crystal & symmetry & method & remark & result \\
\hline
cubic TaN (100)/orthorhombic PdSe$_2$ (001) & - & ML-r2SCAN+rVV10 & this method failed a lab check & work of separation 1.51 J/m² \\
RbCu$_2$H$_3$As$_2$O$_8$F$_2$ & C2/m, #12 & ML-HSE & - & electronic permittivity 2.72 \\
two-layer ThSe$_2$Br$_2$ slab & - & ML-r2SCAN+rVV10 & this method failed a lab check & work of separation 0.217 J/m² \\
CuNi4Al6 & P-6m2 & ML-r²SCAN & - & plasma frequency 5.21 eV \\